Machine-learning estimates for real and hypothetical materials (not simulated directly)

[ML-HSE06 hybrid DFT] Pd3Cr2(SeO3)6 (P21/c): predicted band gap = 2.98 eV
[ML-HSE06 hybrid DFT] orthorhombic rhodium vanadate (Cmm2, No. 35): predicted band gap = 0.95 eV
[ML-HSE06 hybrid DFT] Na4CaH6 (Cmcm): predicted band gap = 4.31 eV
[ML-HSE06 hybrid DFT] monoclinic SnTaNbO6 (Cc, No. 9): predicted band gap = 3.10 eV
[ML-HSE06 hybrid DFT] monoclinic TePbSeO5 (Cc, No. 9): predicted band gap = 4.28 eV
[ML-HSE06 hybrid DFT] rhombohedral PtCa(SO4)3 (R3c, No. 161): predicted band gap = 3.47 eV
[ML-HSE06 hybrid DFT] monoclinic CeCrFeRhCl12 (P2_1/c, No. 14): predicted band gap = 1.54 eV
[ML-HSE06 hybrid DFT] Cs3Ag3Sb2 (R-3m): predicted band gap = 1.86 eV
[ML-HSE06 hybrid DFT] orthorhombic Fr8Na3LiEu4F24 (F222, No. 22): predicted band gap = 4.23 eV
[ML-HSE06 hybrid DFT] SbMn(BO3)2 (P-1): predicted band gap = 2.25 eV
[ML-HSE06 hybrid DFT] tetragonal Ba2ThS4 (I-42d, No. 122): predicted band gap = 3.15 eV
[ML-HSE06 hybrid DFT] monoclinic Na2Sr3CeO6 (C2/m, No. 12): predicted band gap = 4.35 eV
[ML-HSE06 hybrid DFT] KLiUSe3 (Cmcm): predicted band gap = 2.30 eV
[ML-HSE06 hybrid DFT] triclinic Na2Cd2BH6Cl7 (P-1, No. 2): predicted band gap = 5.03 eV
[ML-HSE06 hybrid DFT] monoclinic Li7CaSi8O7N9 (P2/c, No. 13): predicted band gap = 5.65 eV
[ML-HSE06 hybrid DFT] hexagonal TlAsHS3 (P6_3/mmc, No. 194): predicted band gap = 1.61 eV
[ML-HSE06 hybrid DFT] triclinic TlSbH2Cl8 (P-1, No. 2): predicted band gap = 3.05 eV
[ML-HSE06 hybrid DFT] tetragonal FeInSeO6 (P4_2nm, No. 102): predicted band gap = 2.68 eV
[ML-G0W0 with spin-orbit coupling] ZnHgTe2 (R3m): predicted band gap = 0.57 eV
[ML-HSE06 hybrid DFT] monoclinic PbBiSc3O4 (P2/c, No. 13): predicted band gap = 0.00 eV
[ML-HSE06 hybrid DFT] melilite-type strontium zinc silicate: predicted band gap = 5.80 eV
[ML-HSE06 hybrid DFT] monoclinic TlAuBiS3 (C2/c, No. 15): predicted band gap = 1.31 eV
[ML-HSE06 hybrid DFT] triclinic K5U3Pa2Cu5Se20 (P1, No. 1): predicted band gap = 0.38 eV
[ML-HSE06 hybrid DFT] triclinic La4Ac2NiW2O13Cl5 (P-1, No. 2): predicted band gap = 2.01 eV
[ML-HSE06 hybrid DFT] cubic SrCa8Be3Mo4O24 (Fm-3m, No. 225): predicted band gap = 3.14 eV
[ML-GW (G0W0 from HSE06)] monoclinic Sr7Si2Ge7As15 (C2/c, No. 15): predicted band gap = 1.22 eV
[ML-HSE06 hybrid DFT] rhombohedral K8PuO6 (R-3, No. 148): predicted band gap = 2.27 eV
[ML-HSE06 hybrid DFT] NaLuPt2O4 (P42/mmc): predicted band gap = 1.68 eV
[ML-G0W0 with spin-orbit coupling] Na3Ni2SbS6 (C2/m): predicted band gap = 1.88 eV
[ML-HSE06 hybrid DFT] rhombohedral CsYbF3 (R-3m, No. 166): predicted band gap = 1.77 eV
[ML-HSE06 hybrid DFT] trigonal Au2LuInO4 (P-3m1, No. 164): predicted band gap = 1.55 eV
[ML-HSE06 hybrid DFT] Zn9Ga4Te11 (Pmm2): predicted band gap = 0.74 eV